formula  symmetry  theory  bulk elastic modulus [GPa]
Mg21Zr7Mn9Rh3  P63mc  ML-r²SCAN  64
ErPtW  P-62m  ML-r²SCAN  172